Values estimated by a neural network for real and hypothetical materials (not first-principles results)

Co$_{2}$Ni$_{4}$SbAsRh$_{2}$ (space group P2$_{1}$/m) was studied in ML-r2SCAN, where its elastic constant C$_{33}$ equals 304 GPa.
Within ML-r2SCAN, Nb$_{6}$NiP$_{3}$Pd$_{2}$ (space group P2$_{1}$/m) is found to have a ratio of bulk to shear moduli (K/G) of 2.36.
ScIr3CuB (space group P6/mmm) was studied in ML-r2SCAN, where its min. plasma freq. equals 3.64 eV.
Within ML-r2SCAN+rVV10 with HSE06 band edges, lithium orthotantalate (001) (C2/c) contacted by dicobalt silicide (100) (Pnma) (remark: this method failed a lab check) is found to have a p-type Schottky barrier height of 3.98 eV.